Surrogate-model predictions

Within ML-HSE, a P substitutional on Al adjacent to a S substitutional on N (P(Al)–S(N)) in AlN is found to have a binding energy of the complex for E_F at the VBM (positive if bound) of -1.17 eV.
Within ML-HSE, a Cl substitutional on P adjacent to a Lu substitutional on In (Cl(P)–Lu(In)) in InP is found to have a binding energy of the complex for E_F at the CBM (positive if bound) of 0.33 eV.
Within surrogate HSE, a F substitutional on C adjacent to Mn in an interstitial position (F(C)–Mnᵢ) in 4H-SiC is found to have a binding energy of the complex for F(C) (q = +1) + Mnᵢ (q = +2) ⇌ (F(C)–Mnᵢ) (q = +3) (positive if bound) of 0.38 eV.
A Mg substitutional on Ti adjacent to an Y substitutional on Ti (Mg(Ti)–Y(Ti)) in tetragonal SrTiO₃ (I4/mcm) was studied in ML-predicted HSE, where its binding energy of the complex for E_F at the CBM (positive if bound) equals -0.22 eV.